ML estimates for possibly hypothetical materials

ML-r2SCAN+U predicts that TaSnCrO6 in P-31c has a hole effective mass of 6.2 m₀.
ML-r²SCAN predicts that ZnCaOTe in P6_3mc has a hole effective mass of 0.59 m₀.
ML-r²SCAN gives Al2SrSi2O8 in C2/c a hole effective mass of 12.6 m₀.
ML-r2SCAN+rVV10 gives C6H10Br2F2CuN8 in P21/c a hole effective mass of 8.3 m₀.
ML-r2SCAN+rVV10 predicts that C6H6N4O3Pb in P2_1/c has a hole effective mass of 3.7 m₀.
ML-r²SCAN gives K2TaSbO6 in P23 a hole effective mass of 9.2 m₀.
ML-r2SCAN+rVV10 predicts that Pb2TeO6 in P312 has a hole effective mass of 0.91 m₀.
ML-r²SCAN predicts that ScZn2AsO6 in Fm-3m has a hole effective mass of 1.98 m₀.